Learned estimates of DFT results for materials that may not exist (not first-principles results)

ML-r2SCAN run on cobalt indium aluminum oxide (CoIn2AlO6) in Amm2 finished: effective mass of electrons = 0.94 m_0
ML-r2SCAN run on Ba5Sc2Sn2O11F2 in I4/mmm finished: effective mass of electrons = 0.52 m_0
ML-r2SCAN run on C12H16BrNO3 in P-1 finished: effective mass of electrons = 8.0 m_0
ML-r2SCAN run on intermetallic Ra2Sn in Fm-3m finished: effective mass of electrons = 0.251 m_0
ML-r2SCAN+rVV10 run on H9C11IBr2Cl2O4 in P-1 finished: effective mass of electrons = 6.5 m_0
ML-r2SCAN+rVV10 run on C12HNF10 in C2 finished: effective mass of electrons = 4.5 m_0
ML-r2SCAN run on In4HfGeF12 in R-3 finished: effective mass of electrons = 0.76 m_0
ML-r2SCAN+rVV10 run on Fe6H16Cl4CoN2 in I-4 finished: effective mass of electrons = 9.5 m_0